Machine-learning estimates, not calculations

film of lanthanum fluorosulfide (001) on copper cadmium germanium selenide (001) | ML-predicted r²SCAN+rVV10 | ideal work of separation: 0.8 J/m^2
film of ruthenium(10-11) on molybdenum(110) | ML-predicted r²SCAN+rVV10 | ideal work of separation: 6.1 J/m^2
film of Pt₂Te₃(0001) on LaPb₃(100) | ML-predicted r²SCAN+rVV10 | ideal work of separation: 1.1 J/m^2
film of LiPd(0001) on iron(II) fluoride (101) | ML-predicted r²SCAN+rVV10 (remark: this method failed a lab check: work of separation) | ideal work of separation: 2.5 J/m^2
film of VTc(110) on CaTi₂O₄(021) | ML-predicted r²SCAN+rVV10 | ideal work of separation: 3.6 J/m^2
film of CsS(010) on CaO₂H₂(0001) | ML-predicted r²SCAN+rVV10 | ideal work of separation: 0.2 J/m^2
film of indium(001) on molybdenum digermanide (001) | ML-predicted r²SCAN+rVV10 | ideal work of separation: 2.5 J/m^2
film of scandium diboride (11-20) on SrHg(100) | ML-predicted r²SCAN+rVV10 | ideal work of separation: 1.8 J/m^2